Machine-learning estimates, not calculations

* wurtzite AlN (P63mc), O-on-N substitution immediately neighbouring a single P atom replacing N: ML-HSE06 Fermi-level-dependent binding energy at the conduction band's bottom 0.62 eV
* diamond, N on C's site next to O on C's site: ML-predicted HSE06 complex binding energy, N_C(0) + O_C(0) → N_C–O_C(0) 3.74 eV
* ceria (CeO2), Ca on Ce's site next to interstitial Cu: estimated HSE06 (remark: shallow levels aren't counted) location of ε(+1/0) above the valence band edge 0.9 eV
* rutile GeO2, Te occupying one O site paired with the Mg-on-Ge substitution at nearest-neighbour distance: ML-predicted HSE06 binding energy (positive if they attract) (between neutral defects) 3.03 eV
* litharge-type SnO, interstitial Br with charge +1: ML-predicted r2SCAN diffusion barrier 0.79 eV
* SiC, interstitial Co atoms carrying total charge +3, 3C: ML-predicted r2SCAN activation energy for migration 3.44 eV
* CaF2 (Fm-3m), nearest-neighbor pair of Y replacing a Ca atom and a Lu atom occupying a Ca site: estimated HSE06 (remark: shallow levels aren't counted) +2/0 level relative to the VBM 8.19 eV
* YF3, Sn in interstitial configuration in charge state +4, orthorhombic: ML-predicted r2SCAN kinetic barrier to long-range diffusion 2.18 eV